None of the values below was calculated or measured; each is a machine-learned estimate of what the named method would yield. Some random noise has been added.

Q: What is the estimated HSE06 binding energy (positive if they attract) (between neutral defects) for Mg on a lattice site neighboring Be on a lattice site in α-germanium? A: 1.13 eV.
Using estimated r²SCAN, we find that the segregation energy (negative when the best interface site is more stable than a site inside the semiconductor) for one sulfur atom in place of a host Ge atom at the Y (hcp)/Ge(111) interface (remark: an idealized interface) is -5.12 eV.
As for the Nb_Zn-Te_S associate in zinc blende ZnS, the binding energy (neutral defects, energy released on pairing) with estimated HSE06 comes out at 0.7 eV.
For reference, the estimated HSE06 binding energy (> 0 is attractive) for neutral pair from neutral constituents for C on Ge's site next to S on Ge's site in zinc-blende SiGe (F-43m, an ordered alloy) is 0.7 eV.
